Ag(111)–MgCO3(10−14) (calcite structure) interface by ML-r2SCAN+rVV10 (remark: this method failed a lab check) → contact angle 130 degrees
Bi(0001) on MgAl2O4(001) (spinel structure) by ML-r2SCAN+rVV10 (remark: this method failed a lab check) → contact angle 89 degrees
Ru(0001)–Mo2C(101) (ζ-Fe2N structure) interface by ML-r2SCAN+rVV10 (remark: this method failed a lab check) → contact angle 67 degrees
CuZn(110)–Ti-terminated Ti2SnC(0001) (211 MAX structure) interface by ML-r2SCAN+rVV10 (remark: this method failed a lab check) → contact angle 0 degrees
Cu(001)–B-terminated MgB2(0001) (aluminium diboride structure) interface by ML-r2SCAN+rVV10 (remark: this method failed a lab check) → contact angle 7 degrees
Na(110)–Si-terminated La2SiO5(010) (X1 oxyorthosilicate structure) interface by ML-r2SCAN+rVV10 (remark: this method failed a lab check) → contact angle 7 degrees
Rh(111)–Hf-terminated SrHfO3(101) (orthorhombic perovskite structure) interface by ML-r2SCAN+rVV10 (remark: this method failed a lab check) → contact angle 112 degrees
Sb(0001) on NbC(110) (rock salt structure) by ML-r2SCAN+rVV10 (remark: this method failed a lab check) → contact angle 0 degrees
Pt(111)–NbO(110) (niobium monoxide structure) interface by ML-r2SCAN+rVV10 (remark: this method failed a lab check) → contact angle 20 degrees
TiN(001)–B-terminated VB2(0001) (aluminium diboride structure) interface by ML-r2SCAN+rVV10 (remark: this method failed a lab check) → contact angle 68 degrees
TiN(001)–In2O3(11−20) (corundum structure) interface by ML-r2SCAN+rVV10 (remark: this method failed a lab check) → contact angle 82 degrees
Au(111)–SrO(001) (rock salt structure) interface by ML-r2SCAN+rVV10 (remark: this method failed a lab check) → contact angle 108 degrees
Ni(001) on TiC(001) (rock salt structure) by ML-r2SCAN+rVV10 (remark: this method failed a lab check) → contact angle 76 degrees
Rh(001) on TiB(210) (FeB structure) by ML-r2SCAN+rVV10 (remark: this method failed a lab check) → contact angle 33 degrees
Pd(111) on Ga-ended Ti2GaC(0001) (211 MAX structure) by ML-r2SCAN+rVV10 (remark: this method failed a lab check) → contact angle 1 degrees
RuAl(110)–ZnAl2O4(001) (spinel structure) interface by ML-r2SCAN+rVV10 (remark: this method failed a lab check) → contact angle 126 degrees
TiAl(101)–PtCoO2(11−20) (delafossite structure) interface by ML-r2SCAN+rVV10 (remark: this method failed a lab check) → contact angle 15 degrees
Cu3Au(111)–AlN(11−20) (wurtzite structure) interface by ML-r2SCAN+rVV10 (remark: this method failed a lab check) → contact angle 88 degrees
Mo(110)–NiGe(210) (MnP structure) interface by ML-r2SCAN+rVV10 (remark: this method failed a lab check) → contact angle 88 degrees
Cu3Au(111)–YF3(001) (β-YF3 structure) interface by ML-r2SCAN+rVV10 (remark: this method failed a lab check) → contact angle 129 degrees
RuAl(110) on BaF2(110) (fluorite structure) by ML-r2SCAN+rVV10 (remark: this method failed a lab check) → contact angle 145 degrees
Nb(110)–RuB2(210) (ruthenium diboride structure) interface by ML-r2SCAN+rVV10 (remark: this method failed a lab check) → contact angle 36 degrees
Mo(110)–O-terminated PtCoO2(0001) (delafossite structure) interface by ML-r2SCAN+rVV10 (remark: this method failed a lab check) → contact angle 67 degrees
Ru(0001)–Re-terminated ReB2(0001) (rhenium diboride structure) interface by ML-r2SCAN+rVV10 (remark: this method failed a lab check) → contact angle 42 degrees
K(110)–Pt-terminated PtCoO2(0001) (delafossite structure) interface by ML-r2SCAN+rVV10 (remark: this method failed a lab check) → contact angle 1 degrees
Mo(110) on Ti-ended PbTiO3(100) (tetragonal perovskite structure) by ML-r2SCAN+rVV10 (remark: this method failed a lab check) → contact angle 109 degrees
Pt3Sn(111)–Sr-terminated SrZrO3(101) (orthorhombic perovskite structure) interface by ML-r2SCAN+rVV10 (remark: this method failed a lab check) → contact angle 108 degrees
Tl(0001)–C-terminated Ti3AlC(001) (antiperovskite structure) interface by ML-r2SCAN+rVV10 (remark: this method failed a lab check) → contact angle 1 degrees
NiAl(110) on PdSi(111) (MnP structure) by ML-r2SCAN+rVV10 (remark: this method failed a lab check) → contact angle 70 degrees
Ru(0001)–SiC(11−20) (4H structure) interface by ML-r2SCAN+rVV10 (remark: this method failed a lab check) → contact angle 82 degrees
Ni(001)–B-terminated VB2(0001) (aluminium diboride structure) interface by ML-r2SCAN+rVV10 (remark: this method failed a lab check) → contact angle 44 degrees
CuAu(101) on SrO(110) (rock salt structure) by ML-r2SCAN+rVV10 (remark: this method failed a lab check) → contact angle 93 degrees